Estimated by a model fitted to DFT

At the ML-predicted HSE06 level, substitutional O on the As site directly beside the Na interstitial in zinc-blende GaAs (remark: shallow levels aren't counted) shows a +2/0 level, VBM-referenced of 0.46 eV.
According to surrogate HSE06, one Co atom in an interstitial position next to Ag on the Si sublattice in silicon has a fixed-charge binding energy (q = 0) of 1.1 eV.
At the ML-HSE06 level, a nearest-neighbor pair of the O vacancy and substitutional C on the O sublattice in hexagonal La2O3 (P-3m1) shows a binding energy (Fermi level at mid-gap) of -0.48 eV.
At the ML-predicted HSE06 level, a complex of As at an O site and a Zn atom at an interstitial site in wurtzite ZnO (P63mc) shows a defect-pair binding energy for As_O(+1) + Zn_i(+2) → As_O–Zn_i(+3) of -0.23 eV.
According to ML-predicted HSE06, C at an interstitial site as a nearest neighbour of C occupying one Ga site in wurtzite GaN (P63mc) has a binding energy (positive if they attract) (C_Ga(+1) + C_i(-1) → C_Ga–C_i(0)) of 3.41 eV.
At the estimated r2SCAN level, vacancy-mediated C_O (V_O partner) with charge -2 in Ga2O3 (C2/m) (β-phase) shows a diffusion barrier of 3.84 eV.
According to estimated HSE06, the nearest-neighbour configuration of the Na-on-B substitution and a single Al atom replacing B in bulk hexagonal BN has a binding energy, neutral complex from neutral partners of 1.15 eV.
According to ML-predicted HSE06, N on O's site next to interstitial Mn in monoclinic HfO2 (remark: shallow levels aren't counted) has a distance of the +2/+1 level below the conduction band of 3.12 eV.
According to surrogate r2SCAN, interstitially diffusing As [-1] in rutile GeO2 has a long-range migration barrier of 1.11 eV.
At the ML-HSE06 level, the 1NN complex of the Ge-on-Hf substitution with one Ca atom in place of a host Hf atom in HfZrO4 (Pc) (an ordered alloy) shows a binding energy (positive if they attract) (Ca_Hf(-2) + Ge_Hf(-2) → Ca_Hf–Ge_Hf(-4)) of -0.36 eV.
At the ML-predicted HSE06 level, Te on the Si sublattice with a vacancy left by a missing C atom as its nearest neighbour in 4H-SiC (P63mc) shows a pair binding energy at total charge 0 of 4.19 eV.
At the estimated HSE06 level, the +1 state of W interstitial in Cu2O (cuprite) shows a rate-limiting migration barrier of 1.22 eV.
According to ML-predicted r2SCAN, the Ni_Al-V_Al pair, q = -4 in Al2O3 (C2/m) (θ-phase) has a migration barrier of 2.3 eV.
According to ML-HSE06, a single Al atom replacing Sc paired with a single Sc vacancy at nearest-neighbour distance in bixbyite Sc2O3 has a defect-pair binding energy for Al_Sc(0) + v_Sc(-3) → Al_Sc–v_Sc(-3) of 0.38 eV.
According to ML-r2SCAN, diffusing Ge interstitials carrying total charge +2 in ZrO2 (P21/c) (monoclinic) has a migration barrier of 2.87 eV.
At the ML-estimated HSE06 level, Zn on Si's site next to interstitial N in zinc-blende SiGe (F-43m) (an ordered alloy) (remark: shallow levels aren't counted) shows a -1/-2 level below the conduction band minimum of 0.07 eV.